Surrogate-model predictions

Compound  Symmetry  System  Method  Remark  Result
corundum alumina  R-3c  selenium diffusing interstitially, charge state +6  surrogate r2SCAN  -  migration barrier 4.52 eV
tetragonal strontium titanate  I4/mcm  migration of the Se_O–Vac_O pair, charge state 0  ML-estimated r2SCAN  -  migration barrier 2.23 eV
GaP  F-43m  Au migration by the interstitial mechanism, zinc-blende, charge -1  ML-estimated HSE06  -  migration barrier 0.77 eV
rocksalt titanium carbide  Fm-3m  migration of the Pd_Ti–Vac_Ti pair  ML-estimated r2SCAN  -  migration barrier 4.07 eV
cubic scandium oxide  -  (N_O + Se_O) complex  ML-estimated HSE06  -  complex binding energy for N_O⁺² + Se_O⁺² -> (N_O-Se_O)⁺⁴ (positive if bound) 0.89 eV
rhombohedral lithium tantalate  R3c  platinum diffusing interstitially, charge state +2  estimated r2SCAN  -  migration barrier 2.07 eV
BN  F-43m  Be on B's site next to Zn on B's site  estimated HSE06  shallow levels aren't counted  (-1/-2) CTL above the VBM 2.1 eV
HZO  Pc  (I_O + N_i) complex, ordered alloy  ML-estimated HSE06  shallow levels aren't counted  (0/-2) CTL above the VBM 4.89 eV